Predictions of a model fitted to DFT for possibly hypothetical materials

monoclinic ordered OGe₀.₂₅Si₀.₇₅ (space group #6) by ML-r2SCAN => Young's modulus 98 GPa
tetragonal BaCoGe (space group #139) by ML-r2SCAN => Young's modulus 37 GPa
monoclinic C₁₀H₁₀VCl₂N₂ (space group #14) by ML-r²SCAN+rVV10 => Young's modulus 16 GPa
Y2NiGa7 (space group P4mm) by ML-r2SCAN => Young's modulus 99 GPa